crystal	space group	method	result
wurtzite-type AlN(112̄0)/Ag(111) interface	-	ML-r2SCAN+rVV10	spacing 2.30 Å
Ra2Sr2InBIr2O12	P21/c	ML-r2SCAN	largest spin moment within a sphere 0.80 μB